Machine-learning estimates, not calculations

| Formula | Method | Remark | Work of separation [J/m²] |
|---|---|---|---|
| HfO2(001) (tetragonal zirconia structure) with a Ce(111) overlayer | ML-predicted r2SCAN+rVV10 | this method failed a lab check: a work of adhesion's change between two substrates | 1.91 |
| CoSn(10-10)/CaO2(001) | ML-predicted r2SCAN+rVV10 | this method failed a lab check: work of separation | 2.62 |
| P-43m Cu3VS4(110) on F-43m InAs(110) | ML-predicted r2SCAN+rVV10 | - | 0.74 |
| hexagonal BN(0001)/CdF2(110) | ML-predicted r2SCAN+rVV10 | - | 0.35 |
| Sn(101)/V(110) | ML-predicted r2SCAN+rVV10 | - | 3.11 |
| P63mc Ru7B3(10-10) on P42/mnm MoO2(001) | ML-predicted r2SCAN+rVV10 | - | 2.68 |
| Co2AlSi2(11-20)/Ca3SiO(001) | ML-predicted r2SCAN+rVV10 | this method failed a lab check: work of separation | 1.63 |
| Sn(100) on MoC(10−10) (tungsten carbide structure) | ML-predicted r2SCAN+rVV10 | this method has passed no lab check, and failed one on pairs that react | 1.97 |
| Nb2GaC(0001)/Sr(0001) | ML-predicted r2SCAN+rVV10 | - | 2.06 |
| MnIr(101)/monoclinic Al2O3(100) | ML-predicted r2SCAN+rVV10 | this method failed a lab check: work of separation | 1.02 |
| Ta2C(0001)/KMgF3(100) | ML-predicted r2SCAN+rVV10 | this method failed a lab check: work of separation | 0.91 |
| TiCoSb(110)/tetragonal GeO2(110) | ML-predicted r2SCAN+rVV10 | - | 1.43 |
| Yb(100)/NdCd(100) | ML-predicted r2SCAN+rVV10 | - | 2 |
| Hf(0001) on Si3N4(0001) (β-silicon nitride structure) | ML-predicted r2SCAN+rVV10 | this method failed its lab check | 3.56 |
| NbRu(110)/PtCoO2(11-20) | ML-predicted r2SCAN+rVV10 | - | 4.13 |
| P63/mcm Nb5N6(10-12) on Pmmn Cu3Sn(100) | ML-predicted r2SCAN+rVV10 | - | 1.81 |
| AuZn(110)/ZnSe(110) | ML-predicted r2SCAN+rVV10 | this method failed a lab check: work of separation | 0.93 |
| Cr3C2(001)/ScPt3(111) | ML-predicted r2SCAN+rVV10 | - | 4 |
| Cu3TaS4(110)/Bi2SiO5(110) | ML-predicted r2SCAN+rVV10 | - | 1 |
| ZnF2(100) (rutile type) with a Cu(001) overlayer | ML-predicted r2SCAN+rVV10 | this method has passed no lab check, and failed one on pairs that react | 0.57 |
| Pnma BaBr2(001) on Fm-3m PbS(111) | ML-predicted r2SCAN+rVV10 | - | 0.3 |
| Nb2AlC(0001)/KNbO3(010) | ML-predicted r2SCAN+rVV10 | this method failed a lab check: work of separation | 2.18 |
| I-42m V3S(100) on Fm-3m InTe(110) | ML-predicted r2SCAN+rVV10 | - | 2.1 |
| BaCu2O2(100)/SrBiO3(011) | ML-predicted r2SCAN+rVV10 | - | 1.36 |
| Pnma Nb2C(100) on P-3m1 HfTe2(0001) | ML-predicted r2SCAN+rVV10 | - | 1.64 |
| Pbcn W2C(101) on P63/mmc Tm(0001) | ML-predicted r2SCAN+rVV10 | - | 4.27 |
| Zr(10-10)/AlGaN2(010) [wurtzite (10-10)] | ML-predicted r2SCAN+rVV10 | this method failed a lab check: work of separation | 3.88 |
| ZrNi3(10-10)/β-W(110) | ML-predicted r2SCAN+rVV10 | - | 5.21 |
| P63/mcm Hf5Ge3(10-11) on Pm-3m CoGa(110) | ML-predicted r2SCAN+rVV10 | - | 3.14 |
| CuGaO2(11-20)/ZnF2(100) | ML-predicted r2SCAN+rVV10 | - | 1.18 |
| Sr2NBr(10-11)/SnSb2Te4(0001) | ML-predicted r2SCAN+rVV10 | - | 0.41 |
| P63/mmc Ti2InN(0001) on Cmc21 Bi2SiO5(100) | ML-predicted r2SCAN+rVV10 | this method failed a lab check: work of separation | 5.1 |